an ML model of a dielectric-dependent hybrid + SOC gives the strontium stannate–La0.5Bi0.5Al0.25Lu0.75O3 heterointerface on a (001) KTa0.25Sb0.75O3 substrate (remark: this method failed a lab check) a valence-band edge of SrSnO3 above that of La0.5Bi0.5Al0.25Lu0.75O3 of -1.9 eV.

an ML model of a dielectric-dependent hybrid + SOC predicts that BiScO3/K0.5Ag0.5Nb0.75Sb0.25O3 on AgTa0.75Nb0.25O3(001) (remark: this method failed a lab check) has a valence-band edge of BiScO3 above that of K0.5Ag0.5Nb0.75Sb0.25O3 of 0.7 eV.

an ML model of a dielectric-dependent hybrid + SOC predicts that the β-AlGaO3–β-Al1.5In0.25Ga0.25O3 heterointerface on a (−201) β-Al1.25Ga0.75O3 substrate (remark: this method failed a lab check) has a valence-band edge of β-AlGaO3 above that of β-Al1.5In0.25Ga0.25O3 of -0.1 eV.

an ML model of a dielectric-dependent hybrid + SOC gives the YLu0.25Ga0.75O3–yttrium scandate heterointerface on a (001) LaScO3 substrate (remark: this method failed a lab check) a valence-band edge of YGa0.75Lu0.25O3 above that of YScO3 of 0.0 eV.